Machine-learning estimates for possibly hypothetical materials

LiInTi2O6 (Pmc2_1, no. 26)
functional: ML-r2SCAN shifted to the HSE06 gap
threshold energy for direct absorption of 10 per micrometer: 4.9 eV

C2H4N5KO6 (C2/c, no. 15)
functional: ML-r2SCAN+rVV10 shifted to the HSE06 gap
threshold energy for direct absorption of 10 per micrometer: 3.9 eV

YScB6H24 (P-3m1, no. 164)
functional: ML-r2SCAN shifted to the HSE06 gap
threshold energy for direct absorption of 10 per micrometer: 6.0 eV

Mg3Zn3S2O12 (Imm2, no. 44)
functional: ML-r2SCAN shifted to the HSE06 gap
threshold energy for direct absorption of 10 per micrometer: 7.0 eV

SrLaCuTe2Se (Cmcm, no. 63)
functional: ML-r2SCAN+rVV10 shifted to the HSE06 gap
threshold energy for direct absorption of 10 per micrometer: 2.8 eV

Sr3MnW2O9 (P-3m1, no. 164)
functional: ML-r2SCAN+U shifted to the HSE06 gap
threshold energy for direct absorption of 10 per micrometer: 2.0 eV

Mg2NbO3N (Cmc2_1, no. 36)
functional: ML-r2SCAN shifted to the HSE06 gap
threshold energy for direct absorption of 10 per micrometer: 4.4 eV

Sn2NaUSe4 (P-1)
functional: ML-r2SCAN+rVV10 shifted to the HSE06 gap
threshold energy for direct absorption of 10 per micrometer: 1.7 eV

Pu3Sc3Ta3Cu4O23 (P-1)
functional: ML-r2SCAN shifted to the HSE06 gap
threshold energy for direct absorption of 10 per micrometer: 2.4 eV

Bi2Sn3S6 (C2/m, no. 12)
functional: ML-r2SCAN+rVV10 shifted to the HSE06 gap
threshold energy for direct absorption of 10 per micrometer: 1.5 eV

Na3AlP2 (P2_1/c, no. 14)
functional: ML-r2SCAN+rVV10 shifted to the HSE06 gap
threshold energy for direct absorption of 10 per micrometer: 2.9 eV

Rb2(SH)I (P21/m)
functional: ML-r2SCAN+rVV10 shifted to the HSE06 gap
threshold energy for direct absorption of 10 per micrometer: 5.4 eV

PbSb2Te2S2 (R-3m, no. 166)
functional: ML-r2SCAN+rVV10 shifted to the HSE06 gap
threshold energy for direct absorption of 10 per micrometer: 1.5 eV

RbSrMg2Cl7 (P31c, no. 159)
functional: ML-r2SCAN+rVV10 shifted to the HSE06 gap
threshold energy for direct absorption of 10 per micrometer: 7.4 eV

Ba2HfRuO6 (P2_1, no. 4)
functional: ML-r2SCAN shifted to the HSE06 gap
threshold energy for direct absorption of 10 per micrometer: 1.9 eV

NH4Sn(SO4)F (P2_1/c, no. 14)
functional: ML-r2SCAN+rVV10 shifted to the HSE06 gap
threshold energy for direct absorption of 10 per micrometer: 5.7 eV

N4H16B10 (C2/c, no. 15)
functional: ML-r2SCAN+rVV10 shifted to the HSE06 gap
threshold energy for direct absorption of 10 per micrometer: 6.7 eV

Li3Ni2Al3O8 (C2/m)
functional: ML-r2SCAN+U shifted to the HSE06 gap
threshold energy for direct absorption of 10 per micrometer: 6.2 eV

Li2ReCl6 (I-42m, no. 121)
functional: ML-r2SCAN+rVV10 shifted to the HSE06 gap
threshold energy for direct absorption of 10 per micrometer: 3.4 eV

Cs3Ho2As2I14Cl (P-1)
functional: ML-r2SCAN+rVV10 shifted to the HSE06 gap
threshold energy for direct absorption of 10 per micrometer: 2.9 eV

Ca3Hf4Hg3N4O8 (Pmm2, no. 25)
functional: ML-r2SCAN shifted to the HSE06 gap
threshold energy for direct absorption of 10 per micrometer: 3.7 eV

BeCdGe2As4 (I-4)
functional: ML-r2SCAN shifted to the HSE06 gap
threshold energy for direct absorption of 10 per micrometer: 2.0 eV

barium nitride hydride (P-3m1, no. 164)
functional: ML-r2SCAN+rVV10 shifted to the HSE06 gap
threshold energy for direct absorption of 10 per micrometer: 2.8 eV

CaVSe2(AsSe4) (P21/c)
functional: ML-r2SCAN shifted to the HSE06 gap
threshold energy for direct absorption of 10 per micrometer: 1.7 eV